Cl3HZn (P21/c, monoclinic) by ML-r2SCAN+rVV10 => shear modulus G 6.4 GPa
N3Ti5Zn2 (R-3m, rhombohedral), (01-12)-oriented surface by ML-DFT (r2SCAN) => surface energy per unit area 1.74 J m⁻²
BiHgLi2 (F-43m, cubic) by ML-r2SCAN+rVV10 => predicted E_g 0.00 eV
melt-quenched amorphous Si0.243C0.757:H (63 at.% H, ρ = 1.927 g/cm³) by ML-r2SCAN+rVV10 (remark: a learned potential made the glass) => Young's modulus of elasticity 87 GPa